Machine-learning estimates, not calculations

Fm-3m Ir(111) on Fddd RuAl2(111) by surrogate r2SCAN+rVV10 (remark: this method failed a lab check: work of separation) → interface separation energy 4.09 J/m^2
Ni3B(010) grown on Bi2TeO6(110) by surrogate r2SCAN+rVV10 (remark: this method failed a lab check: work of separation) → interface separation energy 2.85 J/m^2
Cs2ZrCl6(111) grown on TlBiS2(0001) by surrogate r2SCAN+rVV10 → interface separation energy 0.19 J/m^2
Nb(110) grown on cubic TaN(100) by surrogate r2SCAN+rVV10 → interface separation energy 3.28 J/m^2
Sr(111) deposited on ZrO2-terminated BaZrO3(001) by surrogate r2SCAN+rVV10 (remark: this method failed a lab check: a work of adhesion's change between two substrates) → work of interfacial separation per unit area 1.18 J/m^2
I4/mmm In(001) on Fm-3m PbS(100) by surrogate r2SCAN+rVV10 (remark: this method failed a lab check: work of separation) → interface separation energy 0.56 J/m^2
Mo3Al2C(110) grown on Ca3PN(110) by surrogate r2SCAN+rVV10 (remark: this method failed a lab check: work of separation) → interface separation energy 2.27 J/m^2
PdAs2(110) grown on Ag(100) by surrogate r2SCAN+rVV10 → interface separation energy 1.61 J/m^2
FePt(101) grown on TiO2(101) [P4_2/mnm] by surrogate r2SCAN+rVV10 (remark: this method failed a lab check: work of separation) → interface separation energy 1.74 J/m^2
P63/mmc ScAl3C3(0001) on P42/mnm MgF2(110) by surrogate r2SCAN+rVV10 → interface separation energy 1.08 J/m^2
UO2F2(0001) grown on InAs(111)A by surrogate r2SCAN+rVV10 → interface separation energy 0.48 J/m^2
Fm-3m Co(100) on R-3c Ni3C(11-23) by surrogate r2SCAN+rVV10 → interface separation energy 4.72 J/m^2
R-3m As(0001) on Pm-3m TmAu(110) by surrogate r2SCAN+rVV10 → interface separation energy 1.62 J/m^2
Co2MnGe(100) grown on PdSe2(001) by surrogate r2SCAN+rVV10 (remark: this method failed a lab check: work of separation) → interface separation energy 2.25 J/m^2
Pt2B(0001) grown on Sc5Si3(0001) by surrogate r2SCAN+rVV10 → interface separation energy 3.86 J/m^2
β-Co(111) grown on Mg2NF(100) by surrogate r2SCAN+rVV10 (remark: this method failed a lab check: work of separation) → interface separation energy 1.56 J/m^2
Ir(001) deposited on HfN(001) by surrogate r2SCAN+rVV10 (remark: this method has passed no lab check, and failed one on pairs that react) → work of interfacial separation per unit area 4.56 J/m^2
Cu3Au(111) grown on YH2(111) by surrogate r2SCAN+rVV10 → interface separation energy 1.98 J/m^2
Pnma ZrGe(110) on P63/mmc PtSn(10-10) by surrogate r2SCAN+rVV10 → interface separation energy 2.08 J/m^2
Fm-3m HgF2(111) on Pnma BaCO3(100) by surrogate r2SCAN+rVV10 → interface separation energy 0.83 J/m^2
Ti2O(01-11) grown on Mg2V2O7(001) by surrogate r2SCAN+rVV10 (remark: this method failed a lab check: work of separation) → interface separation energy 2.42 J/m^2
Bi(01-12) grown on KErTe2(10-14) by surrogate r2SCAN+rVV10 (remark: this method failed a lab check: work of separation) → interface separation energy 0.49 J/m^2
ThP(100) grown on PbSe(110) by surrogate r2SCAN+rVV10 (remark: this method failed a lab check: work of separation) → interface separation energy 1.08 J/m^2
TbHg(100) grown on ZrTe(10-11) by surrogate r2SCAN+rVV10 → interface separation energy 2.46 J/m^2